Throughout this document, values are a machine-learned model's estimates of what the named functional would produce, not calculations or measurements. Some random noise has been added.

Applied to the Cu interstitial in the first coordination shell of one Ti atom in place of a host Si atom in HfSiO4 (I41/amd), ML-HSE06 gives the neutral-pair binding energy as 1.3 eV.
For the P-on-Ce substitution paired with the Li-on-Ce substitution at nearest-neighbour distance in CeO2 (Fm-3m), the neutral binding energy (referenced to the two isolated neutral defects, positive if pairing is favoured) expected from ML-HSE06 is 2.9 eV.
For the first-neighbour pair formed by the Pt interstitial and S on the O sublattice in Al2O3 (R-3c), the complex binding energy (sum of the two neutral formation energies minus that of the neutral pair) expected from ML-HSE06 is 0.5 eV.
The entry for the Cu_Zn substitutional defect and a single Zr interstitial side by side in zinc-blende ZnS records the ML-HSE06 pairing energy (isolated neutral defects minus neutral pair, positive if bound) as 3.9 eV.
In ML-HSE06, the defect-pair binding energy associated with the nearest-neighbour configuration of the Nb_Si substitutional defect and Cd substituting for Si in 4H-SiC (remark: all defects neutral) is about 2.7 eV.
The short answer is that the ML-HSE06 association energy (energy released on pairing, with all species neutral) for a pair of adjacent defects in wurtzite GaN comprising the As_Ga substitutional defect and interstitial Mo is about 2.1 eV.
For a complex of Mg occupying one Sr site and the Ti monovacancy at nearest-neighbour separation in tetragonal SrTiO3, we find the ML-HSE06 binding energy (neutral pair relative to its separate neutral parts, positive if bound) to be 0.9 eV.
For the Na_Zn substitutional defect and an interstitial B atom in adjacent positions in the zinc-blende ZnSe lattice (remark: all defects neutral), we find the ML-HSE06 pair binding energy to be 3.0 eV.
We consider the first-neighbour pair formed by one Si atom in place of a host Te atom and the Ni_Cd substitutional defect in CdTe (remark: all defects neutral), for which the ML-HSE06 pair binding energy is about 1.32 eV.
Within ML-HSE06, the pair stabilization energy (energy saved by combining two neutral defects into a neutral complex) for SrTiO3 with a single Sr vacancy sitting right next to Bi at a site normally held by O comes to 5.5 eV.
Within ML-HSE06, the neutral binding energy (referenced to the two isolated neutral defects, positive if pairing is favoured) for the 1NN complex of the Hf interstitial with the B-on-Ca substitution in fluorite CaF2 comes to 2.4 eV.
For the nearest-neighbour configuration of Be at a site normally held by Ti and one F atom in an interstitial position in anatase TiO2, the pair stabilization energy (energy saved by combining two neutral defects into a neutral complex) at the ML-HSE06 level of theory is 0.69 eV.
When the nearest-neighbour configuration of the As-on-Y substitution and an empty O lattice site in Y2O3 (remark: all defects neutral) is treated with ML-HSE06, the pairwise binding energy is 2.0 eV.
